# Neural-network predictions for real and hypothetical materials

Within ML-DFT-r2SCAN, tetragonal Pd6GeSe2 [I4mm] is found to have an estimated band gap of 0.00 eV.
rhombohedral TiCu2Pt4Ga [R-3m] was studied in ML-DFT-r2SCAN, where its plasma frequency equals 4.49 eV.
The (101) facet of tetragonal Zr4Pt [I4/m] was studied in ML-DFT-r2SCAN, where its work function equals 3.43 eV.
the Al0.6875In0.3125As–In0.9375Ga0.0625As0.625P0.375 heterointerface (substrate: InP(110)) was studied in ML-HSE06+SOC (remark: this method failed a lab check), where its hole barrier from the first layer into the second equals -0.24 eV.